| Compound | Space group | Method | Remark | Result |
|---|---|---|---|---|
| NiPS3 (2L) | - | ML-r²SCAN+rVV10 | this method failed a lab check | separation work 0.276 J/m2 |
| Pb3Sn7O20 | Cmmm | ML-DFT-r2SCAN | - | bulk modulus B 186 GPa |